Machine-learning estimates, not calculations

According to surrogate r2SCAN+rVV10, the Li2O(110)/Sr(111) interface (remark: this method failed a lab check: a work of adhesion's change between two substrates) has a work of separation of 0.55 J/m2.

According to surrogate r2SCAN+rVV10, the cubic RuAl(100)/β′-TaRu(111) interface has a work of separation of 6.41 J/m2.

According to surrogate r2SCAN+rVV10, P42/mnm RuO2(101) on I-42d AgInS2(101) (remark: this method failed a lab check: work of separation) has a work of separation of 0.9 J/m2.

At the surrogate r2SCAN+rVV10 level, the orthorhombic Ru5Si3(110)/tetragonal CdZnTe2(100) [zincblende (110)] interface (remark: this method failed a lab check: work of separation) shows a work of separation of 1.81 J/m2.

At the surrogate r2SCAN+rVV10 level, the cubic Sc3InN(100)/rhombohedral Ca2AsI(0001) interface (remark: this method failed a lab check: work of separation) shows a work of separation of 0.38 J/m2.

At the surrogate r2SCAN+rVV10 level, the hexagonal Sr(10-11)/TaN(10-10) (P-6m2) interface shows a work of separation of 1.97 J/m2.

At the surrogate r2SCAN+rVV10 level, Pm-3n V3Sb(110) on Fm-3m NbC(100) shows a work of separation of 4.12 J/m2.

According to surrogate r2SCAN+rVV10, the antifluorite Na2O(111)/rhombohedral RbDyO2(10-11) interface has a work of separation of 0.51 J/m2.

At the surrogate r2SCAN+rVV10 level, the hexagonal Co(0001)/rhombohedral Ca2PI(10-14) interface (remark: this method failed a lab check: work of separation) shows a work of separation of 1.56 J/m2.

According to surrogate r2SCAN+rVV10, the D88 Ti5Si3(10-11)/tetragonal CoPt(100) interface has a work of separation of 4.97 J/m2.

At the surrogate r2SCAN+rVV10 level, Pnma Co2Si(001) on Fm-3m Th(110) shows a work of separation of 3.8 J/m2.

According to surrogate r2SCAN+rVV10, the tetragonal Sn(100)/hexagonal Si3N4(11-20) interface (remark: this method failed a lab check: work of separation) has a work of separation of 1.94 J/m2.

At the surrogate r2SCAN+rVV10 level, P63/mmc Ti2AlN(0001) on F-43m GaAs(111)A (remark: this method failed a lab check: work of separation) shows a work of separation of 3.17 J/m2.

At the surrogate r2SCAN+rVV10 level, the cubic Ca(110)/D03 LaMg3(110) interface shows a work of separation of 1.31 J/m2.

At the surrogate r2SCAN+rVV10 level, the cubic SrHg(100)/cubic Si(100) interface (remark: this method failed a lab check: work of separation) shows a work of separation of 3.02 J/m2.

According to surrogate r2SCAN+rVV10, the tetragonal WSi2(110)/cubic ScAl3(111) interface has a work of separation of 2.96 J/m2.